Values estimated by a neural network for materials that may not exist

We ran ML-r²SCAN+U on a neutral O vacancy defect (Vac_{O}) in SrFeMoO₄ (space group Pmc2₁, orthorhombic) (O-rich limit) and found that its formation enthalpy is 4.69 eV.
We ran ML-r2SCAN on a neutral Ni monovacancy in orthorhombic Y$_{2}$Ni$_{2}$Ge$_{3}$ (space group Cmcm, orthorhombic) (Ni-rich regime) and found that its formation enthalpy is 1.18 eV.
When a neutral S monovacancy in monoclinic Tl$_{2}$Cu$_{2}$Ge$_{3}$S$_{8}$ (space group C2/m, monoclinic) (S-rich regime) is calculated with ML-r2SCAN, the formation enthalpy is 1.30 eV.
When a neutral Zr monovacancy in cubic Zr$_{6}$Ru$_{7}$Ga$_{16}$ (space group Fm-3m, cubic) (Zr-rich regime) is calculated with ML-r2SCAN, the formation enthalpy is 2.30 eV.
We ran ML-r2SCAN on a neutral Rh monovacancy in orthorhombic Rh$_{2}$SnAs (space group Pmn2$_{1}$, orthorhombic) (Rh-rich regime) and found that its formation enthalpy is 1.62 eV.
When a neutral Sn vacancy in Zr4Sc2Fe4Si8SnMo2 (space group Aea2) (Sn-rich) is calculated with ML-r2SCAN, the formation enthalpy is 1.48 eV.
We ran ML-r2SCAN on a neutral Rh monovacancy in orthorhombic TaRh$_{3}$Ge$_{3}$ (space group Cmcm, orthorhombic) (Rh-rich regime) and found that its formation enthalpy is 1.35 eV.
We ran ML-r2SCAN on a neutral N monovacancy in rhombohedral CaZrN$_{2}$ (space group R-3m, rhombohedral) (N-rich regime) and found that its formation enthalpy is 3.16 eV.
When a neutral N monovacancy in hexagonal Ca$_{2}$PdON$_{2}$ (space group P6$_{3}$mc, hexagonal) (N-rich regime) is calculated with ML-r2SCAN, the formation enthalpy is 0.47 eV.
When a neutral O monovacancy in monoclinic Fe$_{8}$ON$_{2}$ (space group C2/m, monoclinic) (O-rich regime) is calculated with ML-r2SCAN, the formation enthalpy is 2.82 eV.
We ran ML-r²SCAN+rVV10 on a neutral Se monovacancy in rhombohedral Cu$_{2}$MgSe$_{2}$ (space group R-3m, rhombohedral) (Se-rich regime) and found that its formation enthalpy is 2.81 eV.
When a neutral Ba monovacancy in triclinic Ba$_{8}$Ti$_{4}$O$_{15}$(O$_{2}$) (space group P1, triclinic) (Ba-rich regime) is calculated with ML-r²SCAN+U, the formation enthalpy is 7.35 eV.